# Surrogate-model predictions for known or invented materials

When ordered Cr₃AsTe₁.₅S₀.₅ (space group C2/m) is calculated with ML-r2SCAN+rVV10, the daylight transmission at 10 nm thickness is 38.9 %.
When Zr3Ti3GaSb2 (space group P-62m) is calculated with ML-DFT (r2SCAN), the daylight transmission at 10 nm thickness is 30.3 %.
We ran ML-DFT (r2SCAN) on NiRh₄In₂Ge (space group P4/mmm) and found that its daylight transmission at 10 nm thickness is 22.1 %.
We ran ML-DFT (r2SCAN) on V₅WTi₄ (space group P4/mmm) and found that its daylight transmission at 10 nm thickness is 23.7 %.
We ran ML-DFT (r2SCAN) on SrZnMn₄Si₂ (space group P4/mmm) and found that its daylight transmission at 10 nm thickness is 27.2 %.
We ran ML-DFT (r2SCAN) on SrLaB₁₂ (space group Fm3̄m) and found that its daylight transmission at 10 nm thickness is 72.9 %.
We ran ML-DFT (r2SCAN) on VPd (space group Pm3̄m) and found that its daylight transmission at 10 nm thickness is 18.7 %.
We ran ML-DFT (r2SCAN) on Y₂Cu₆Ga (space group P3̄m1) and found that its daylight transmission at 10 nm thickness is 32.5 %.
When Pb₃YAs₄ (space group Cmmm) is calculated with ML-r2SCAN+rVV10, the daylight transmission at 10 nm thickness is 21.5 %.
We ran ML-DFT (r2SCAN) on Nb₂AuGa (space group I4/mmm) and found that its daylight transmission at 10 nm thickness is 21.9 %.
When MgZrCo₂CuNi (space group I4/mmm) is calculated with ML-DFT (r2SCAN), the daylight transmission at 10 nm thickness is 20.1 %.
We ran ML-r2SCAN+rVV10 on CuSbBi₂ (space group I4̄2d) and found that its daylight transmission at 10 nm thickness is 25.3 %.
We ran ML-DFT (r2SCAN) on Zr2MnV4Fe2Ru5 (space group P-6m2) and found that its daylight transmission at 10 nm thickness is 12.1 %.
We ran ML-DFT (r2SCAN) on Mg₃Rh₃Zn (space group Cmmm) and found that its daylight transmission at 10 nm thickness is 29.9 %.
We ran ML-DFT (r2SCAN) on Y₁₈TiIn₈Rh₁₇ (space group P3̄m1) and found that its daylight transmission at 10 nm thickness is 30.3 %.
We ran ML-r2SCAN+rVV10 on BaTiS3 (space group P63/mmc) and found that its daylight transmission at 10 nm thickness is 54.7 %.
When Mg₃Au₄Sb (space group R3̄m) is calculated with ML-DFT (r2SCAN), the daylight transmission at 10 nm thickness is 17.2 %.
When CaAl₂ZnCuSn (space group Pm) is calculated with ML-DFT (r2SCAN), the daylight transmission at 10 nm thickness is 14.2 %.
We ran ML-DFT (r2SCAN) on Ta2ZnC (space group P63/mmc) and found that its daylight transmission at 10 nm thickness is 25.1 %.
When Ba2Cu3Mg4Si (space group P-4m2) is calculated with ML-DFT (r2SCAN), the daylight transmission at 10 nm thickness is 32.7 %.
We ran ML-DFT (r2SCAN) on TiRhZn₂ (space group P4/mmm) and found that its daylight transmission at 10 nm thickness is 25.3 %.
We ran ML-DFT (r2SCAN) on La3PdAl2 (space group Pmc21) and found that its daylight transmission at 10 nm thickness is 22.6 %.
We ran ML-DFT (r2SCAN) on Ti2AgSc (space group P4/mmm) and found that its daylight transmission at 10 nm thickness is 26.6 %.
When Ta₂Au₆Al (space group C2/m) is calculated with ML-DFT (r2SCAN), the daylight transmission at 10 nm thickness is 23.8 %.